Machine-learning estimates, not calculations

According to ML-estimated r2SCAN+rVV10, the CuAu(101)/ruthenium dioxide (100) interface (remark: this method has passed no lab check, and failed one on pairs that react) has a work of separation of 1.44 J m-2.
At the ML-estimated r2SCAN+rVV10 level, trigonal lanthanum oxysulfide (011̄1) deposited on hexagonal silicon nitride (101̄0) shows a work of separation of 1.57 J m-2.
According to ML-estimated r2SCAN+rVV10, tetragonal indium bismuthide (001) deposited on hexagonal Nb₃Se₄(112̄0) has a work of separation of 0.42 J m-2.
At the ML-estimated r2SCAN+rVV10 level, cubic holmium monotelluride (100) deposited on orthorhombic silicon diselenide (010) (remark: this method failed a lab check: work of separation) shows a work of separation of 0.62 J m-2.
According to ML-estimated r2SCAN+rVV10, L12 trinickel silicide (111) deposited on cubic MgAg(111) has a work of separation of 2.62 J m-2.
At the ML-estimated r2SCAN+rVV10 level, Cmc21 Si2N2O(110) on P-1 Ca2V2O7(100) shows a work of separation of 1.96 J m-2.
According to ML-estimated r2SCAN+rVV10, orthorhombic yttrium monosilicide (111) deposited on perovskite praseodymium scandate (100) (remark: this method failed a lab check: work of separation) has a work of separation of 1.39 J m-2.
According to ML-estimated r2SCAN+rVV10, cubic lanthanum dihydride (111) deposited on monoclinic Ni₃Sn₄(001) has a work of separation of 1.72 J m-2.
At the ML-estimated r2SCAN+rVV10 level, orthorhombic SrSn(010) deposited on Pu2C3-type yttrium sesquicarbide (110) shows a work of separation of 1.16 J m-2.
According to ML-estimated r2SCAN+rVV10, R-3m PtCoO2(0001) on Cc Cu2SiS3(010) (remark: this method failed a lab check: work of separation) has a work of separation of 3.39 J m-2.
According to ML-estimated r2SCAN+rVV10, cubic ZrRu(100) deposited on cubic strontium chloride (111) (remark: this method failed a lab check: work of separation) has a work of separation of 0.86 J m-2.
At the ML-estimated r2SCAN+rVV10 level, Pnma HfSi(001) on Fd-3m LiGa(111) shows a work of separation of 1.67 J m-2.
At the ML-estimated r2SCAN+rVV10 level, bcc molybdenum(110) deposited on cubic zinc sulfide (111)B (remark: this method failed a lab check: work of separation) shows a work of separation of 2.28 J m-2.
At the ML-estimated r2SCAN+rVV10 level, Fm-3m Ac(100) on I4/mmm WSi2(101) shows a work of separation of 2.53 J m-2.
According to ML-estimated r2SCAN+rVV10, hexagonal praseodymium(0001) deposited on hexagonal molybdenum disulfide (0001) (remark: this method failed a lab check: work of separation) has a work of separation of 1.43 J m-2.
According to ML-estimated r2SCAN+rVV10, Pm-3m VTc(110) on Pca21 ZrO2(100) (remark: this method failed a lab check: work of separation) has a work of separation of 2.28 J m-2.
At the ML-estimated r2SCAN+rVV10 level, I4/mmm NbGa3(001) on P-3m1 CaI2(0001) (remark: this method failed a lab check: work of separation) shows a work of separation of 0.21 J m-2.
According to ML-estimated r2SCAN+rVV10, D0a TaNi₃(001) deposited on monoclinic tantalum ditelluride (201̄) has a work of separation of 1.67 J m-2.
At the ML-estimated r2SCAN+rVV10 level, bcc molybdenum(110) deposited on monoclinic hafnium trisulfide (001) (remark: this method failed a lab check: work of separation) shows a work of separation of 3.04 J m-2.
At the ML-estimated r2SCAN+rVV10 level, P63/mmc Ru(10-11) on I4/mcm Fe2B(001) shows a work of separation of 5.27 J m-2.
According to ML-estimated r2SCAN+rVV10, hexagonal Hf₅Si₃(101̄0) deposited on perovskite yttrium scandate (001) (remark: this method failed a lab check: work of separation) has a work of separation of 2.77 J m-2.
According to ML-estimated r2SCAN+rVV10, CsCl-type PrHg(110) deposited on C15 NdMg₂(110) has a work of separation of 1.82 J m-2.
At the ML-estimated r2SCAN+rVV10 level, Fm-3m CoSi2(110) on Fm-3m Rb2O(110) (remark: this method failed a lab check: work of separation) shows a work of separation of 1.05 J m-2.
At the ML-estimated r2SCAN+rVV10 level, hexagonal titanium(101̄1) deposited on rhombohedral lanthanum aluminate (101̄4) (remark: this method failed a lab check: work of separation) shows a work of separation of 2.42 J m-2.
According to ML-estimated r2SCAN+rVV10, cubic PdCu₃(100) deposited on tetragonal Nb₃Si₂(110) has a work of separation of 3.88 J m-2.
According to ML-estimated r2SCAN+rVV10, hexagonal Ti₂AlC(0001) deposited on tetragonal tetrapalladium sulfide (001) has a work of separation of 5.21 J m-2.
At the ML-estimated r2SCAN+rVV10 level, tetragonal PaAs₂(001) deposited on tetragonal silver tetrafluoroaurate (100) (remark: this method failed a lab check: work of separation) shows a work of separation of 2.88 J m-2.
According to ML-estimated r2SCAN+rVV10, L21 Co₂FeAl(100) deposited on tetragonal trinickel phosphide (110) has a work of separation of 3.4 J m-2.
According to ML-estimated r2SCAN+rVV10, cubic rhodium silicide (110) deposited on orthorhombic SrNbO₃(100) has a work of separation of 2.33 J m-2.
At the ML-estimated r2SCAN+rVV10 level, Fm-3m SrF2(110) on Pm-3m CsPbCl3(110) shows a work of separation of 0.39 J m-2.
According to ML-estimated r2SCAN+rVV10, cubic calcium(110) deposited on cubic TiW(110) [bcc (110)] has a work of separation of 1.87 J m-2.
At the ML-estimated r2SCAN+rVV10 level, trigonal hafnium diselenide (0001) deposited on hexagonal lead iodide (0001) [4H polytype] shows a work of separation of 0.18 J m-2.